Estimates, from a fitted model

For each compound: ML-estimated incompressibility [gigapascals]; ML-estimated hardness [HV]; ML-estimated Debye temperature Θ_D [K]; ML-estimated rigidity [GPa]; ML-estimated Young's modulus [GPa]
Mn2.6Sn1.4 59 340 285 41.3 110
Na2NiGe 31.7 210 244 14.9 38
hexagonal Fe(ClO3)3 [P63] 23.6 210 268 12.9 33
HoIn7Ni2 76 290 232 36.3 100
Zr(NiO2)2 182 1000 538 77 200
K2OsO4 54 400 290 25.6 68
Li3Y3BN5 103 800 494 58 140
monoclinic BaNiSi2O6 [C2/c] 87 779 455 46.7 120
Co(BrO3)2 23.9 250 246 15.4 39
Li0.99K0.01F 67 100 693 47.7 110
CuMg2O3 145 900 628 92 230
Ca0.99Eu0.01 18.0 32 226 8.1 19
Ca3Tl2In2S7 39.9 180 235 23.5 60
Mg0.997Ga1.998Cr0.002Zn0.003O4 187 1300 623 90 240
WRh2 304 749 423 157 400
P5N6 82 1400 593 69 160
monoclinic BaGa4Te7 [Pc] 29.0 290 182 16.2 43
Co0.01Ru0.99Br3 16.8 150 147 9.7 26
Ba0.04Ni0.96CO3 128 500 592 66 170
Ge9Rh2Pb5O28 78 548 325 35.1 90
CaDy2O4 120 713 406 66 160
Rb6SnGe3O11 46.9 290 275 20.7 54
Se2Te 19.2 100 160 14.0 37
LuIn2O4 166 1000 384 63 170
Zn2Si 77 610 413 51 130
LuInCoHO5 161 900 413 66 170
EuCo2Sb2 47.0 370 227 36.4 90
Gd2W2O7 164 1000 408 78 200
TbGdPt 79 270 177 25.6 68
Mg3Ga2Si3O12 163 1500 696 85 220
Sr2Mn3O8 128 800 472 57 140
Al3HgF10 62 516 414 39.4 100